Estimated by a model fitted to DFT

P-4m2 InGaAs2(100) [zincblende (110)] on F-43m CdS(110) by ML-r2SCAN+rVV10 => W_sep 1.3 J/m²
Im-3m Mo(100) on top of Cmcm TlI(010) by ML-r2SCAN+rVV10 (remark: this method failed a lab check: work of separation) => W_sep 1.38 J/m²
R-3m Ti5Al2C3(0001) on top of P63/mmc Tm(10-11) by ML-r2SCAN+rVV10 => W_sep 3.03 J/m²
F-43m NiMnSb(111) on top of P3221 SiO2(10-10) by ML-r2SCAN+rVV10 (remark: this method failed a lab check: work of separation) => W_sep 2.57 J/m²
R32 Ni3Se2(11-20) on top of Pm-3m TmMg(110) by ML-r2SCAN+rVV10 => W_sep 3.34 J/m²
Pm-3m Sc3InN(100) on top of R-3c Ni3C(10-14) by ML-r2SCAN+rVV10 => W_sep 3.73 J/m²
R-3m Sb(01-15) on R-3 BaSnF6(11-20) by ML-r2SCAN+rVV10 (remark: this method failed a lab check: work of separation) => W_sep 0.25 J/m²
Sr(111)/NaTaO3(120) (orthorhombic perovskite structure) by ML-r2SCAN+rVV10 (remark: this method failed a lab check: a work of adhesion's change between two substrates) => W_sep 1.14 J/m²
P63/mmc Lu(0001) on top of C2/m TaAs2(10-1) by ML-r2SCAN+rVV10 => W_sep 3.19 J/m²
P6/mmm LaCu2(0001) on Pnma PdGe(011) by ML-r2SCAN+rVV10 => W_sep 2.36 J/m²
Pm-3m BaZrO3(110) on top of Pm-3m ScF3(110) by ML-r2SCAN+rVV10 => W_sep 2.43 J/m²
F-43m NiMnSb(110) on Pnma LaYO3(100) by ML-r2SCAN+rVV10 (remark: this method failed a lab check: work of separation) => W_sep 1.95 J/m²